Machine-learning estimates, not calculations

surrogate HSE06 hybrid DFT predicts that a nitrogen–vacancy defect pair (N_O–V_O) in ferroelectric orthorhombic HfO2 has an E_bind for neutral pair from neutral constituents (isolated defects minus complex) of 2.37 eV.